Estimates for ideal, clean interfaces

ML-r2SCAN+rVV10 gives γ′-Cu3Al(001) deposited on β-W(110) an interface separation energy of 4.08 J/m2.